- MgBeGaTe$_3$AsSe$_3$ (space group C2/c, monoclinic): ML-r2SCAN+rVV10 mean electron mass 0.39 m_e
- AgCu$_3$O$_2$ (space group P$\bar{4}$3m, cubic): ML-DFT (r2SCAN) hole mass 1.65 m_e
- a-Al$_9$Ge$_4$As$_{30}$S$_{57}$ (at.%): ML-r2SCAN+D3 (remark: a learned potential made the glass) predicted gap without tail states 2.02 eV
- TlAg$_2$ICl$_2$ (space group P2$_1$/m, monoclinic), (101) face: ML-r2SCAN+rVV10 ionization energy 5.99 eV
- VNi$_2$Ga/AlN(0001) metal-semiconductor junction: ML-r2SCAN with HSE06 band edges (remark: this method failed a lab check) electron barrier 2.40 eV
- Sr$_3$CaMg$_3$Al$_9$Ni$_2$ (space group C2/m, monoclinic): ML-DFT (r2SCAN) phonon-limited resistivity at 300 K 30.7 μΩ cm
- Ti$_2$Tl$_2$H$_2$Se$_3$ (space group Cm, monoclinic): ML-r2SCAN+rVV10, from the Fermi surface mean plasma frequency 1.08 eV
- Si$_3$B$_3$AsO$_{12}$ (space group I$\bar{4}$3d, cubic): an ML model of a calculation of effective masses (r2SCAN on HSE06's structure, without spin-orbit coupling) mean hole mass 9.2 mₑ
- TmIn$_3$(100) (Pm$\bar{3}$m)/NbIr$_3$(111) (Pm$\bar{3}$m) interface: ML-r2SCAN+rVV10 (remark: this method failed a lab check) work of separation 3.63 J/m²
- TaSi$_2$(10$\bar{1}$0) (P6$_4$22) on MgAs$_4$(100) (P4$_1$2$_1$2): ML-r2SCAN+rVV10 with HSE06 band edges (remark: this method failed a lab check) electron barrier 0.85 eV
- SrCa$_2$GeTe$_4$ (space group P2/m, monoclinic): ML-r2SCAN+rVV10 shear modulus 26.4 GPa
- a-Ge$_{24}$As$_7$Sb$_{13}$Se$_{56}$ (at.%): ML-r2SCAN+rVV10 (remark: a learned potential made the glass) formation energy -0.15 eV/atom